Machine-learning estimates, not calculations

Calculations on LaP(100) on InOF(101) with surrogate r2SCAN+rVV10 yield an interfacial work of separation of 1.1 J/m². Calculations on Co2FeGa(100) on NbIr(110) with surrogate r2SCAN+rVV10 yield an interfacial work of separation of 5.6 J/m².